ML-r2SCAN+rVV10 with HSE06 band edges predicts that a vacant sulfur site in Ba₂SSe (#129) (in the growth that favours it most) (remark: further charges may be stable) has a defect formation energy E^f for a mid-gap Fermi level of -1.16 eV. ML-r2SCAN with HSE06 band edges predicts that interstitial hydrogen in LiGaSiS₄ (#82) (in the growth that favours it most) (remark: further charges may be stable) has a defect formation energy E^f for a mid-gap Fermi level of 1.63 eV. an ML model of the study of a defect (r2SCAN+rVV10, against HSE06's band edges) predicts that interstitial hydrogen in Zn₂Sn₂SbP₃ (#5) (remark: further charges may be stable) has an energy of formation of the defect with the Fermi energy at the gap centre, in the growth limit that favours it of 1.51 eV. ML-r2SCAN+rVV10 with HSE06 band edges gives an oxygen-for-antimony substitution in Ag₃SbSe₂S₂ (#5) (in the growth that favours it most) (remark: further charges may be stable) a defect formation energy E^f for a mid-gap Fermi level of 2.31 eV. ML-r2SCAN with HSE06 band edges predicts that O vacancy in Sr2SnO4 (Cmce) (in the growth that favours it most) (remark: further charges may be stable) has a defect formation energy E^f for a mid-gap Fermi level of 0.36 eV. ML-r2SCAN+rVV10 with HSE06 band edges predicts that a lithium-for-cadmium substitution in MgCd₂Te₃ (#9) (in the growth that favours it most) (remark: further charges may be stable) has a defect formation energy E^f for a mid-gap Fermi level of 0.22 eV. an ML model of the study of a defect (r2SCAN+rVV10, against HSE06's band edges) gives a bromine-for-sulfur substitution in CaAsS₃ (#14) (remark: further charges may be stable) an energy of formation of the defect with the Fermi energy at the gap centre, in the growth limit that favours it of 1.46 eV. ML-r2SCAN with HSE06 band edges predicts that a silver antisite on the copper site in AgCu₂PS₄ (#121) (in the growth that favours it most) (remark: further charges may be stable) has a defect formation energy E^f for a mid-gap Fermi level of 0.09 eV. ML-r2SCAN+rVV10 with HSE06 band edges gives a vacant iron site in NaFeSe₂ (#156) (in the growth that favours it most) (remark: further charges may be stable) a defect formation energy E^f for a mid-gap Fermi level of 1.05 eV. ML-r2SCAN+rVV10 with HSE06 band edges gives a tellurium-for-antimony substitution in trigonal Mg₃Sb₂ (in the growth that favours it most) (remark: further charges may be stable) a defect formation energy E^f for a mid-gap Fermi level of 0.14 eV. ML-r2SCAN with HSE06 band edges gives a selenium interstitial in Cd₄SeS₃ (#160) (in the growth that favours it most) (remark: further charges may be stable) a defect formation energy E^f for a mid-gap Fermi level of 1.69 eV. ML-r2SCAN with HSE06 band edges gives a nitrogen-for-sulfur substitution in AgCu₂AsS₄ (#121) (in the growth that favours it most) (remark: further charges may be stable) a defect formation energy E^f for a mid-gap Fermi level of 3.11 eV. ML-r2SCAN+rVV10 with HSE06 band edges gives Ba on Cd's site in Cd2HgBaSe4 (Fdd2) (in the growth that favours it most) (remark: further charges may be stable) a defect formation energy E^f for a mid-gap Fermi level of 1.29 eV. ML-r2SCAN with HSE06 band edges gives a germanium-for-nitrogen substitution in Ba₂ZnN₂ (#139) (in the growth that favours it most) (remark: further charges may be stable) a defect formation energy E^f for a mid-gap Fermi level of 3.08 eV. ML-r2SCAN with HSE06 band edges predicts that N vacancy in Ca2NbN3 (C2/c) (in the growth that favours it most) (remark: further charges may be stable) has a defect formation energy E^f for a mid-gap Fermi level of 0.13 eV. ML-r2SCAN+rVV10 with HSE06 band edges predicts that a hydrogen-for-selenium substitution in Ag₂CdGeSe₄ (#121) (in the growth that favours it most) (remark: further charges may be stable) has a defect formation energy E^f for a mid-gap Fermi level of 1.64 eV. ML-r2SCAN+rVV10 with HSE06 band edges gives a vacant bismuth site in BiSc₃Te₆ (#6) (in the growth that favours it most) (remark: further charges may be stable) a defect formation energy E^f for a mid-gap Fermi level of -0.04 eV. an ML model of the study of a defect (r2SCAN, against HSE06's band edges) gives interstitial hydrogen in Y₂O₃ (#206) (remark: further charges may be stable) an energy of formation of the defect with the Fermi energy at the gap centre, in the growth limit that favours it of 0.97 eV. ML-r2SCAN with HSE06 band edges predicts that a sulfur interstitial in Li₂AgSbS₄ (#82) (in the growth that favours it most) (remark: further charges may be stable) has a defect formation energy E^f for a mid-gap Fermi level of 1.27 eV. ML-r2SCAN with HSE06 band edges predicts that a vacant scandium site in Sc₂S₃ (#12) (in the growth that favours it most) (remark: further charges may be stable) has a defect formation energy E^f for a mid-gap Fermi level of 1.89 eV. ML-r2SCAN+rVV10 with HSE06 band edges gives F on S's site in Bi2Se2S (Pnma) (in the growth that favours it most) (remark: further charges may be stable) a defect formation energy E^f for a mid-gap Fermi level of 0.14 eV. ML-r2SCAN with HSE06 band edges gives a vacant arsenic site in Mg₂Ge₂AsP₃ (#5) (in the growth that favours it most) (remark: further charges may be stable) a defect formation energy E^f for a mid-gap Fermi level of 2.24 eV. ML-r2SCAN with HSE06 band edges gives interstitial Mg in MgCo2O4 (Imma) (in the growth that favours it most) (remark: further charges may be stable) a defect formation energy E^f for a mid-gap Fermi level of 3.59 eV. ML-r2SCAN+rVV10 with HSE06 band edges gives an iodine-for-selenium substitution in Mg₂HgZnSe₄ (#121) (in the growth that favours it most) (remark: further charges may be stable) a defect formation energy E^f for a mid-gap Fermi level of 0.64 eV.